Read every value below as a machine-learned estimate of what the stated method would give, not as a calculation or measurement. Some random noise has been added.

The entry for the BiTeV cluster in silicon records the ML-estimated HSE06 total association energy (energy released when the vacancy and all dopants come together, all species neutral) as 5.0 eV.
In ML-estimated HSE06, the defect-pair binding energy associated with a defect pair in Si (Fd-3m) with one Mn atom in place of a host Si atom next to the W_i defect (remark: all defects neutral) is 2.51 eV.
Based on ML-estimated HSE06, the full dissociation energy (cost of separating the cluster into a vacancy and individual dopants, all neutral) for the P2SV cluster in silicon is estimated at 6.1 eV.
System: an extra O atom between lattice sites trapped by a monovacancy with three B substituted in its first shell in germanium; functional: ML-estimated HSE06; capture energy (drop in energy on adding one neutral interstitial to the neutral cluster): 2.81 eV.
For the neutral-pair binding energy (positive when the pair is more stable than its separate neutral parts) of substitutional Ni on the Si site and an extra vanadium atom between lattice sites on neighbouring sites in silicon, ML-estimated HSE06 yields 2.32 eV.
The table lists the ML-estimated HSE06 pair dissociation energy (energy needed to split the neutral pair into isolated neutral defects) for Ni substituting for Ge in the first coordination shell of one Hf atom in place of a host Si atom in SiGe, ordered as zinc blende (the real alloy is random) as about 1.7 eV.
